According to ML-DFT (r2SCAN), La₄PdPt₂Ag (R-3m, rhombohedral) has an estimated band gap with spin-orbit coupling of 0.00 eV.
According to ML-r2SCAN+rVV10, LaSeI (Pmmn, orthorhombic) has an electron density of states mass of 3.5 m_e.
According to ML-DFT (r2SCAN), Sr₃La₂TiSN₆ (P2, monoclinic) has a Debye temperature of 358 K.
According to ML-DFT (r2SCAN), TbPtPd (P-62m) has a reflectance (650 nm) of 50.9 %.